Surrogate-model predictions

Compound  Theory  Remark  Work of separation [J/m²]
chalcopyrite AgGaTe₂(110)/rhombohedral CuGaO₂(011̄2)  ML-r2SCAN+rVV10  -  0.7
Fm-3m Rb2PtCl6(110) on F-43m AlAs(110)  ML-r2SCAN+rVV10  -  0.4
antiperovskite Ti₃AlN(110)/hexagonal Hf₂S(0001)  ML-r2SCAN+rVV10  -  4
rhombohedral PtTe(0001)/orthorhombic AgCuS(001)  ML-r2SCAN+rVV10  this method failed a lab check: work of separation  0.7
WC-type MoP(101̄1)/rhombohedral SmSI(0001)  ML-r2SCAN+rVV10  this method failed a lab check: work of separation  0.6
I4/mmm TiAl3(101) on P4/mbm Hf3Si2(110)  ML-r2SCAN+rVV10  -  3.9
I41md NbAs(101) on Pm-3m CsPbBr3(110)  ML-r2SCAN+rVV10  this method failed a lab check: work of separation  0.9
Im-3m Nb(111) on Fm-3m BaO(100)  ML-r2SCAN+rVV10  this method failed a lab check: work of separation  1.8
rhombohedral AlF₃(011̄2)/tetragonal Sr₄As₂O(001)  ML-r2SCAN+rVV10  -  0.6
hexagonal NbN(101̄0)/anti-ThCr2Si2-type La₂BiO₂(103)  ML-r2SCAN+rVV10  -  1.2
rhombohedral CdCl₂(0001)/layered antiperovskite Na₄OI₂(001)  ML-r2SCAN+rVV10  -  0.2
fcc Ni(110)/A15 Nb₃Te(111)  ML-r2SCAN+rVV10  -  4.2
Fd-3m ScNi2(110) on F-43m InP(110)  ML-r2SCAN+rVV10  this method failed a lab check: work of separation  2.9
P63/mmc WSe2(0001) on R3c Ag3AsSe3(11-20)  ML-r2SCAN+rVV10  -  0.3
Al(111)/rock salt-structured SrO(110) interface  ML-r2SCAN+rVV10  this method failed a lab check: a work of adhesion's change between two substrates  1.6
tetragonal CoGa₃(100)/rock-salt InTe(100)  ML-r2SCAN+rVV10  -  1.2